Estimates for ideal, clean interfaces

Formula, Functional, Remark, Work of separation (WoS) [J/m^2]
SrPd₂ (110) (Fd3̄m) on a Pd₂B (101) (Pnnm) substrate, ML-r2SCAN+rVV10, -, 2.9
YAg (100) (Pm3̄m) on a KMgF₃ (100) (Pm3̄m) substrate, ML-r2SCAN+rVV10, this method failed a lab check: work of separation, 0.7
ErMg (110) (Pm3̄m) on a Si₃Ge (112) (P4̄m2) [diamond structure (110)] substrate, ML-r2SCAN+rVV10, this method failed a lab check: work of separation, 3
Ti₂O₃ (0001) (R3̄c) on a Ge (111) (Fd3̄m) substrate, ML-r2SCAN+rVV10, this method failed a lab check: work of separation, 1.3
HfMo₂ (111) (Fd3̄m) on a HoS (100) (Fm3̄m) substrate, ML-r2SCAN+rVV10, -, 2.5
Na (110) (Im3̄m) on a Ta₂Ni (110) (I4/mcm) substrate, ML-r2SCAN+rVV10, -, 1.5
V (110) (Im3̄m) on a CaZrO₃ (100) (Pnma) substrate, ML-r2SCAN+rVV10, this method failed a lab check: work of separation, 2.6
Y₅Ge₃ (101̄0) (P6₃/mcm) on a LaAsTe (101) (Pnma) substrate, ML-r2SCAN+rVV10, this method failed a lab check: work of separation, 1.4
Cmcm ScGe(111) on I4/mmm Ca4P2O(001), ML-r2SCAN+rVV10, this method failed a lab check: work of separation, 1.1
I4/mmm WSi2(101) on P-6m2 TaN(10-10), ML-r2SCAN+rVV10, -, 2.1
C2/m Ni3Sn4(001) on I4/mcm Hf2Si(001), ML-r2SCAN+rVV10, -, 3.8
Cmcm VB(010) on I4/mmm Mn2Au(001), ML-r2SCAN+rVV10, -, 4.4